ML estimates (not calculations)

crystal; functional; remark; result
AlAs0.0625Sb0.9375/CdS0.5Se0.3125Te0.1875 heterojunction, coherently strained to (001)-oriented GaSb; ML-HSE06+SOC; this method failed a lab check; electron barrier from AlAs0.0625Sb0.9375 into CdS0.5Se0.3125Te0.1875 -1.15 eV
Si0.59375Ge0.40625/Si0.5Ge0.5 heterojunction, coherently strained to (001)-oriented Sn; ML-HSE06+SOC; this method failed a lab check; electron barrier from Si0.59375Ge0.40625 into Si0.5Ge0.5 0.08 eV
In0.9375Ga0.0625As/In0.25Al0.6875Ga0.0625As0.875P0.125 heterojunction, coherently strained to (110)-oriented InP; ML-HSE06+SOC; this method failed a lab check; electron barrier from In0.9375Ga0.0625As into In0.25Al0.6875Ga0.0625As0.875P0.125 0.81 eV
Al0.25Ga0.75Sb/GaAs on GaAs(001); ML-HSE06+SOC; this method failed a lab check; electron barrier from Al0.25Ga0.75Sb into GaAs -0.13 eV
In0.5625Ga0.4375As0.125P0.875/AlAs heterojunction, coherently strained to (001)-oriented In0.625Al0.375P; ML-HSE06+SOC; this method failed a lab check; electron barrier from In0.5625Ga0.4375As0.125P0.875 into AlAs 0.14 eV
Al0.6875Ga0.3125As/Al0.9375In0.0625As0.875P0.125 heterojunction, coherently strained to (001)-oriented GaAs; ML-HSE06+SOC; this method failed a lab check; electron barrier from Al0.6875Ga0.3125As into Al0.9375In0.0625As0.875P0.125 -0.19 eV
In0.25Ga0.75As0.25Sb0.75/In0.875Ga0.125As heterojunction, coherently strained to (001)-oriented GaSb; ML-HSE06+SOC; this method failed a lab check; electron barrier from In0.25Ga0.75As0.25Sb0.75 into In0.875Ga0.125As -0.53 eV
In0.375Ga0.625As0.8125P0.1875/In0.25Al0.75As heterojunction, coherently strained to (001)-oriented InP; ML-HSE06+SOC; this method failed a lab check; electron barrier from In0.375Ga0.625As0.8125P0.1875 into In0.25Al0.75As 0.71 eV
Hg0.6875Cd0.3125Te/Hg0.5Zn0.0625Mg0.4375Te heterojunction, coherently strained to (110)-oriented CdTe; ML-HSE06+SOC; this method failed a lab check; electron barrier from Hg0.6875Cd0.3125Te into Hg0.5Zn0.0625Mg0.4375Te 0.60 eV
GaP0.375Sb0.625/Hg0.375Mg0.625S0.0625Te0.9375 heterojunction, coherently strained to (001)-oriented InAs; ML-HSE06+SOC; this method failed a lab check; electron barrier from GaP0.375Sb0.625 into Hg0.375Mg0.625S0.0625Te0.9375 0.20 eV
Zn0.125Cd0.875Se/AlSb on InP(001); ML-HSE06+SOC; this method failed a lab check; electron barrier from Zn0.125Cd0.875Se into AlSb 1.01 eV
In0.375Ga0.625As/In0.5Al0.5As0.75Sb0.25 heterojunction, coherently strained to (110)-oriented In0.54Al0.46As; ML-HSE06+SOC; this method failed a lab check; electron barrier from In0.375Ga0.625As into In0.5Al0.5As0.75Sb0.25 0.66 eV